{"compound": "BiCdSe2Br", "space_group": "Pnma", "system": "at 300 K", "method": "ML-r²SCAN", "volumetric heat capacity at constant volume [MJ/(m³ K)]": 1.45}
{"compound": "Mg14PbBaO16", "space_group": "Pmmm", "system": "at 300 K", "method": "ML-r²SCAN+U", "volumetric heat capacity at constant volume [MJ/(m³ K)]": 3.00}
{"compound": "Na14Mn2O9", "space_group": "P-3", "system": "at 300 K", "method": "ML-r²SCAN+U", "volumetric heat capacity at constant volume [MJ/(m³ K)]": 2.55}
{"compound": "BiSnBTe4", "space_group": "P2/m, monoclinic", "system": "temp. 300 K", "method": "ML-r²SCAN+rVV10", "volumetric heat capacity at constant volume [MJ/(m³ K)]": 1.23}
{"compound": "K3Ca2BiO6", "space_group": "Fddd", "system": "at 300 K", "method": "ML-r²SCAN", "volumetric heat capacity at constant volume [MJ/(m³ K)]": 2.22}
{"compound": "Ca2CuUO6", "space_group": "I4/m", "system": "at 300 K", "method": "ML-r²SCAN", "volumetric heat capacity at constant volume [MJ/(m³ K)]": 2.64}
{"compound": "BeInON", "space_group": "Pmc21", "system": "at 300 K", "method": "ML-r²SCAN", "volumetric heat capacity at constant volume [MJ/(m³ K)]": 2.59}
{"compound": "sodalite-type Li4Ga3Si3O12Cl", "system": "temp. 300 K", "method": "ML-r²SCAN", "volumetric heat capacity at constant volume [MJ/(m³ K)]": 2.14}